Formula; Space group; Theory; Result
Ge4La2Rh3Zn; P-4m2, no. 115; ML-r2SCAN; Drude plasma frequency 4.08 eV
Cl5F20Pu6Zr4; R-3m, no. 166; ML-r²SCAN+U; Drude plasma frequency 0.27 eV
MnO6RhSb; P-31c, no. 163; ML-r²SCAN+U; Drude plasma frequency 1.33 eV
Sc24CdGe7Te12S4; P-6m2; ML-r2SCAN; Drude plasma frequency 2.10 eV
In3Y2; Fdd2, no. 43; ML-r²SCAN, from the Fermi surface; mean plasma frequency 2.84 eV
Au4Nb5V; P4/mmm, no. 123; ML-r2SCAN; Drude plasma frequency 4.97 eV
La2Ag9Sn3Pd5; I4/mmm; ML-r2SCAN; Drude plasma frequency 3.82 eV
LuAlB4; Pbam; ML-r2SCAN; Drude plasma frequency 4.29 eV